ML estimates for materials that may not exist:

tetragonal BeHg₄Te₅ (#119)
functional: ML-GW (G0W0 from HSE06)
estimated band gap Eg: 0.60 eV

SrHfZr2Zn2O9 (P-62m)
functional: ML-DFT-r2SCAN
ε∞ (r2SCAN): 4.20